Estimated by a model fitted to DFT

[surrogate r2SCAN+rVV10] chalcopyrite AgGaTe2(101)/rhombohedral Ca2PI(0001) junction: separation work = 0.2 J/m^2
[surrogate r2SCAN+rVV10] monoclinic Lu2SiO5(10-1)/TiO2(110) [P42/mnm] junction: separation work = 1.02 J/m^2
[surrogate r2SCAN+rVV10] Fm-3m YSe(100) on Pm-3m NbRh3(100): separation work = 2.92 J/m^2
[surrogate r2SCAN+rVV10] cubic YMg(111)/cubic Rb2O(111) junction (remark: this method failed a lab check: work of separation): separation work = 1.65 J/m^2
[surrogate r2SCAN+rVV10] orthorhombic ScGe(111)/layered perovskite Ca3Ti2O7(100) junction (remark: this method failed a lab check: work of separation): separation work = 1.05 J/m^2
[surrogate r2SCAN+rVV10] MAX-phase V2GaC(10-10)/hexagonal Zr3Al3C5(0001) junction: separation work = 1.69 J/m^2
[surrogate r2SCAN+rVV10] rutile-type IrO2(100)/trigonal PtSe2(0001) junction: separation work = 0.69 J/m^2
[surrogate r2SCAN+rVV10] B2 NdCd(100)/cubic LiCl(100) junction (remark: this method failed a lab check: work of separation): separation work = 0.51 J/m^2
[surrogate r2SCAN+rVV10] cubic YMg(100)/hexagonal Ru(10-10) junction: separation work = 3.81 J/m^2
[surrogate r2SCAN+rVV10] bct In(110)/cubic PbS(110) junction (remark: this method failed a lab check: work of separation): separation work = 0.63 J/m^2
[surrogate r2SCAN+rVV10] NaCl-type NaI(100)/cubic NaBr(100) junction: separation work = 0.17 J/m^2
[surrogate r2SCAN+rVV10] Pm-3m YAg(110) on Cmcm VB(010): separation work = 3.3 J/m^2
[surrogate r2SCAN+rVV10] Pm-3m FeRh(100) on F-43m InP(100) (remark: this method failed a lab check: work of separation): separation work = 2.81 J/m^2
[surrogate r2SCAN+rVV10] Pnma BaI2(100) on Immm Na2PtO2(011): separation work = 0.35 J/m^2
[surrogate r2SCAN+rVV10] cubic SrTiO3(100)/tetragonal InGaP2(100) [zincblende (110)] junction: separation work = 0.76 J/m^2
[surrogate r2SCAN+rVV10] cubic Cu3Au(100)/hexagonal CdSe(10-10) junction (remark: this method failed a lab check: work of separation): separation work = 1.3 J/m^2